Se17H10ClS3O2 [P-1] | ML-r²SCAN+rVV10 | hole mass: 5.1 m_e
(101) NbNiRu surface [Pnma] | ML-r2SCAN | adsorption energy of OH by r2SCAN: -1.65 eV
hexagonal Ta4AlC3(0001) on rhombohedral SrZrN2(10-14) | ML-r²SCAN+rVV10 with HSE06 band edges (remark: this method failed a lab check) | electron barrier: -0.27 eV
trigonal SrMg2As2(0001) deposited on hexagonal BN(0001), fit 2 | ML-r²SCAN+rVV10 with HSE06 band edges | valence offset (film less substrate): 3.16 eV
PtWO4 [P-1] | ML-r2SCAN | hole mass: 1.46 m_e
Zn2SO [P-4m2], N on O's site | ML-r²SCAN+rVV10 with HSE06 band edges (remark: further charges may be stable) | transition level above valence band (0/-1): 0.94 eV
KGdS2 [R-3m] | ML-r²SCAN+rVV10 | electron effective mass: 0.65 m_e
Ba3MgSnSb6 [Pna21], Sn on Sb's site | ML-DD-RSH-CAM (remark: further charges may be stable) | transition level above valence band (0/-1): 0.30 eV
SrGd3SiW4N13 [P63], temperature: 300 | ML-r2SCAN | mean lattice thermal conductivity with one isotope of each element at 300 K by the Boltzmann equation in r2SCAN: 2.27 W/(m K)
BiNiO2F [Cm] | ML-HSE06+D3 | formation energy: -1.54 eV/atom
Mg2Pt2Pd3 [C2/m] | ML-r2SCAN | formation energy: -0.53 eV/atom
(010) NaGe2N3 surface [Imm2] | ML-r²SCAN+rVV10 | ionization potential: 4.85 eV